Calculated results with some random noise added

β-Ga2O3, N at a site normally held by O adjacent to Be at a site normally held by Ga; approximate HSE06 (remark: Be_Ga–N_O(+2) has rearranged away from the named sites; the host may rearrange around Be_Ga–N_O(+2); Be_Ga–N_O(+1) is lower with its parts further apart); thermodynamic charge transition level (+2/+1) from the valence band: 1.93 eV
monoclinic HfO2, Ca_Hf substitution next to Ti on the Hf site; approximate HSE06; -2/-3 level, VBM-referenced: 4.74 eV
zinc-blende InP (F-43m), C occupying one P site paired with a single Be atom replacing In at nearest-neighbour distance; approximate HSE06; energy of the -1/-2 transition above the valence band top: 0.63 eV
4H-SiC (P63mc), N on C's site next to interstitial F; approximate HSE06; thermodynamic charge transition level (+2/0) from the valence band: 0.42 eV
tetragonal SrTiO3, nearest-neighbor pair of a V_Sr vacancy and a V_O vacancy; approximate HSE06 (remark: sensitive to the host's soft mode; the perfect host can distort, which the reference lacks; the host may rearrange around v_O–v_Sr(+2)); E(+2/0) − E_VBM: 0.49 eV
rutile GeO2, Si_Ge-V_Ge pair; approximate HSE06 (remark: Si_Ge–v_Ge(+2) can rearrange into a lower defect; the host may rearrange around Si_Ge–v_Ge(0); Si_Ge–v_Ge can rearrange into a lower defect); ε(+2/0) referenced to the valence band edge: 0.24 eV
silicon, Pt replacing a Si atom; approximate HSE06; +1/0 level, VBM-referenced: 0.17 eV
bixbyite In2O3 (Ia-3), C-on-O substitution directly beside the H interstitial; approximate HSE06; transition level for +1/-1 relative to the VBM: 3.03 eV
rhombohedral perovskite LaAlO3, F_O substitution beside a Ca atom occupying a La site; approximate HSE06; transition level above valence band (+1/0): 0.19 eV
h-BN (P63/mmc), boron substituting for nitrogen next to a Mg_B substitution; approximate HSE06 (remark: B_N–Mg_B(-3) has rearranged away from the named sites; B_N–Mg_B(-3) may not be converged); E(-1/-3) − E_VBM: 5.17 eV
hexagonal La2O3 (P-3m1), N_O substitutional defect and one Sr atom in place of a host La atom on neighbouring sites; approximate HSE06 (remark: the host may rearrange around N_O–Sr_La(+1)); ε(+1/-1) referenced to the valence band edge: 2.31 eV
β-Si3N4, single C atom replacing Si next to substitutional Ti on the Si site; approximate HSE06 (remark: some electrons of C_Si–Ti_Si(-4) may be the host's own; C_Si–Ti_Si(-4) may not be converged); -3/-4 level, VBM-referenced: 5.63 eV
fluorite CaF2, H interstitial beside substitutional O on the F sublattice; approximate HSE06; 0/-2 level, VBM-referenced: 7.72 eV
bixbyite Y2O3, N in place of one O atom beside a Ge_Y substitution; approximate HSE06 (remark: Ge_Y–N_O(+5) may not be converged); +5/+4 thermodynamic level (from VBM): 0.77 eV
wurtzite AlN, Zr on Al's site next to a vacancy of N; approximate HSE06; thermodynamic charge transition level (+2/+1) from the valence band: 2.44 eV
Hf0.5Zr0.5O2 in hafnia's polar orthorhombic form, with Hf and Zr in alternate (001) planes, Al on the Zr site next to W at a Hf site; approximate HSE06; location of ε(-2/-3) above the valence band edge: 5.54 eV